Estimated by a model fitted to DFT

surrogate r2SCAN+rVV10 predicts that P42/mnm RuO2(110) on P4/mmm TaRu(110) has an interfacial work of separation of 4.43 J/m2. surrogate r2SCAN+rVV10 gives Fm-3m Ag(100) on I4/mmm TiGa3(101) an interfacial work of separation of 2.12 J/m2. surrogate r2SCAN+rVV10 predicts that Pd(110) (Fm3̄m)/CoAl(110) (Pm3̄m) has an interfacial work of separation of 4.28 J/m2. surrogate r2SCAN+rVV10 gives YSi(001) (Cmcm)/BaSb₂O₆(101̄2) (P3̄1m) (remark: this method failed a lab check: work of separation) an interfacial work of separation of 2.33 J/m2.